{"formula": "glassy GeTeS (atomic ratio Ge:Te:S = 11:13:76)", "xc": "ML-r2SCAN", "remark": "a learned potential made the glass", "static k value": 7.7}
{"formula": "amorphous Zr81Al10Ba9 oxide", "xc": "ML-r2SCAN", "remark": "a learned potential made the glass", "static k value": 20.9}
{"formula": "glassy Al11.3B11.3Ba9.7Si8.1O59.7", "xc": "ML-r2SCAN", "remark": "a learned potential made the glass", "static k value": 7.8}
{"formula": "glassy Si16.3B6.4Al6.4Zr6.4O64.5", "xc": "ML-r2SCAN", "remark": "a learned potential made the glass", "static k value": 6.25}
{"formula": "glassy In24.6Al9.8Zr4.7O60.9", "xc": "ML-r2SCAN", "remark": "a learned potential made the glass", "static k value": 15.3}
{"formula": "amorphous Si62La33Zn5 oxide", "xc": "ML-r2SCAN", "remark": "a learned potential made the glass", "static k value": 10.5}
{"formula": "glassy In11.7Si9.1Sn8.7La6.9O63.6", "xc": "ML-r2SCAN", "remark": "a learned potential made the glass", "static k value": 14.1}
{"formula": "glassy Si–Na–O–N (31.7 at.% Si, 8.9 at.% Na, 42.1 at.% O and 17.2 at.% N)", "xc": "ML-r2SCAN", "remark": "a learned potential made the glass", "static k value": 6.10}
{"formula": "glassy La–Al–O–N (41.9 at.% La, 1.7 at.% Al, 38.3 at.% O and 18 at.% N)", "xc": "ML-r2SCAN", "remark": "a learned potential made the glass", "static k value": 27.9}
{"formula": "glassy Hf18.1Zr9.7Ca8.3O63.9", "xc": "ML-r2SCAN", "remark": "a learned potential made the glass", "static k value": 18.8}
{"formula": "amorphous Si73Sr20B7 oxide", "xc": "ML-r2SCAN", "remark": "a learned potential made the glass", "static k value": 5.87}
{"formula": "amorphous La59Al41 oxide", "xc": "ML-r2SCAN", "remark": "a learned potential made the glass", "static k value": 18.9}
{"formula": "amorphous Si68C32 oxynitride with 19% N", "xc": "ML-r2SCAN", "remark": "a learned potential made the glass", "static k value": 4.61}
{"formula": "glassy Ba17.8Zn16.9In12.2O53.1", "xc": "ML-r2SCAN", "remark": "a learned potential made the glass", "static k value": 14.5}
{"formula": "glassy Si21.6Zr9.5B2.7O66.2", "xc": "ML-r2SCAN", "remark": "a learned potential made the glass", "static k value": 6.61}
{"formula": "glassy Zn33.6In7.8Ge3.2Ga1.4O53.9", "xc": "ML-r2SCAN", "remark": "a learned potential made the glass", "static k value": 12.9}
{"formula": "amorphous La37Al33Mg30 oxide", "xc": "ML-r2SCAN", "remark": "a learned potential made the glass", "static k value": 15.8}
{"formula": "amorphous Si72Al22Y6 oxynitride with 12% N", "xc": "ML-r2SCAN", "remark": "a learned potential made the glass", "static k value": 5.79}
{"formula": "amorphous Zn49Si28Ni20Ga3 oxide", "xc": "ML-r2SCAN", "remark": "a learned potential made the glass", "static k value": 9.5}
{"formula": "amorphous Ti62Nb29Bi9 oxide", "xc": "ML-r2SCAN", "remark": "a learned potential made the glass", "static k value": 30.2}
{"formula": "glassy HfTe (atomic ratio Hf:Te = 18:82)", "xc": "ML-r2SCAN", "remark": "a learned potential made the glass", "static k value": 28.3}
{"formula": "glassy P23Al4.5Ti2.7O69.7", "xc": "ML-r2SCAN", "remark": "a learned potential made the glass", "static k value": 5.70}
{"formula": "glassy Si–Zr–O–N (38.8 at.% Si, 2 at.% Zr, 14.2 at.% O and 45 at.% N)", "xc": "ML-r2SCAN", "remark": "a learned potential made the glass", "static k value": 8.2}
{"formula": "amorphous Hf55Ta32Si13 oxide", "xc": "ML-r2SCAN", "remark": "a learned potential made the glass", "static k value": 15.8}